ML-r2SCAN predicts that Nd6N3S4Br [Pnma] has an electronic permittivity by r2SCAN of 6.36.
ML-HSE06 gives Ti7Sn3O20 [Cmmm] an electronic permittivity of 5.29.
ML-r2SCAN and r2SCAN+rVV10 predicts that P4H8Cl2SnO2 [C2/c] has an electronic permittivity of 3.32.
ML-r2SCAN predicts that LiAlSi3O8 [Immm] has an electronic permittivity by r2SCAN of 2.41.
ML-r2SCAN predicts that YScO2S [P4mm] has an electronic permittivity of 4.51.
ML-r2SCAN predicts that strontium metavanadate (SrV2O6) [C222] has an electronic permittivity of 3.58.
ML-HSE06 predicts that calcium carbonate (CaCO3) [Pnma] has an electronic permittivity of 2.63.
ML-r2SCAN+rVV10 and PBEsol+U gives Ba3V2Se7 [P63] an electronic permittivity of 8.4.
ML-r2SCAN gives NiAl2S4 [P4122] an electronic permittivity by r2SCAN of 7.01.
ML-r2SCAN predicts that Ge3N4 [P63/m] has an electronic permittivity of 4.74.
ML-r2SCAN gives Na2MgSiS4 [Pc] an electronic permittivity by r2SCAN of 3.58.
ML-r2SCAN gives Ba(BrO3)2·H2O [Cc] an electronic permittivity by r2SCAN of 2.90.